Machine-learning estimates, not calculations

P-3m1 Ac2O3(01-11) on I4/mmm Rb2HgO2(101); ML-predicted r2SCAN+rVV10; work of separation: 0.89 J/m²
PtGe₂(010) on a Ga₂Te₅(121) substrate; ML-predicted r2SCAN+rVV10 (remark: this method failed a lab check: work of separation); work of separation: 1.19 J/m²
Ni₂In₃(0001) on a TiTc(100) substrate; ML-predicted r2SCAN+rVV10; work of separation: 3.2 J/m²
P4132 Mo3Al2C(100) on Fm-3m HoTe(100); ML-predicted r2SCAN+rVV10; work of separation: 2.03 J/m²